Re (0001)/Hf-terminated SrHfO$_3$ (101) stack | ML-r2SCAN+rVV10 (remark: this method failed a lab check) | interface separation energy: 1.61 J/m^2
TiN(001) on ZrSi2(111) (C49 structure) | ML-r2SCAN+rVV10 (remark: this method failed a lab check) | interface separation energy: 1.41 J/m^2
Mg (0001)/HfC (110) stack | ML-r2SCAN+rVV10 (remark: this method failed a lab check) | interface separation energy: 3.11 J/m^2
Cu$_3$Au (111)/W$_2$C (101) stack | ML-r2SCAN+rVV10 (remark: this method failed a lab check) | interface separation energy: 3.22 J/m^2
In(101) on Ti-ended TiB2(0001) (aluminium diboride structure) | ML-r2SCAN+rVV10 (remark: this method failed a lab check) | interface separation energy: 3.25 J/m^2
Na (110)/CaO (110) stack | ML-r2SCAN+rVV10 (remark: this method failed a lab check) | interface separation energy: 0.93 J/m^2
Fe (110)/LaOBr (001) stack | ML-r2SCAN+rVV10 (remark: this method failed a lab check) | interface separation energy: 0.55 J/m^2
In (101)/O-terminated PdCoO$_2$ (0001) stack | ML-r2SCAN+rVV10 (remark: this method failed a lab check) | interface separation energy: 2.55 J/m^2
Co (0001)/Ti-terminated Ti$_2$AlC (0001) stack | ML-r2SCAN+rVV10 (remark: this method failed a lab check) | interface separation energy: 5.10 J/m^2
Ir (001)/ZrN (110) stack | ML-r2SCAN+rVV10 (remark: this method failed a lab check) | interface separation energy: 4.54 J/m^2
Os (0001)/polar orthorhombic hafnia-structured ZrO$_2$ (100) stack | ML-r2SCAN+rVV10 (remark: this method failed a lab check) | interface separation energy: 1.77 J/m^2
Ir (001)/C-terminated Ti$_3$AlC (001) stack | ML-r2SCAN+rVV10 (remark: this method failed a lab check) | interface separation energy: 5.40 J/m^2
Rh(111) on ZnTiO3(10−14) (ilmenite structure) | ML-r2SCAN+rVV10 (remark: this method failed a lab check) | interface separation energy: 1.50 J/m^2
CuAu (101)/Nb$_2$O$_5$ (111) stack | ML-r2SCAN+rVV10 (remark: this method failed a lab check) | interface separation energy: 0.73 J/m^2
Ir (111)/Mg-terminated KMgF$_3$ (001) stack | ML-r2SCAN+rVV10 (remark: this method failed a lab check) | interface separation energy: 0.57 J/m^2
Nb(110) on CaCO3(10−14) (calcite structure) | ML-r2SCAN+rVV10 (remark: this method failed a lab check) | interface separation energy: 0.89 J/m^2
Rh (111)/Ta$_2$O$_5$ (110) stack | ML-r2SCAN+rVV10 (remark: this method failed a lab check) | interface separation energy: 1.41 J/m^2
Bi (0001)/MoO$_2$ (010) stack | ML-r2SCAN+rVV10 (remark: this method failed a lab check) | interface separation energy: 0.37 J/m^2
Ag (001)/Ni$_2$B (101) stack | ML-r2SCAN+rVV10 (remark: this method failed a lab check) | interface separation energy: 2.73 J/m^2
Co (0001)/B-terminated MoB$_2$ (0001) stack | ML-r2SCAN+rVV10 (remark: this method failed a lab check) | interface separation energy: 4.18 J/m^2
Ni(001) on Mo2C(110) (ζ-Fe2N structure) | ML-r2SCAN+rVV10 (remark: this method failed a lab check) | interface separation energy: 4.41 J/m^2
Ga (010)/NbB (111) stack | ML-r2SCAN+rVV10 (remark: this method failed a lab check) | interface separation energy: 2.85 J/m^2
Fe(110) on N-ended Ta2N(0001) (ε-Fe2N structure) | ML-r2SCAN+rVV10 (remark: this method failed a lab check) | interface separation energy: 3.42 J/m^2
Ir (111)/MoO$_2$ ($\bar{1}$01) stack | ML-r2SCAN+rVV10 (remark: this method failed a lab check) | interface separation energy: 1.63 J/m^2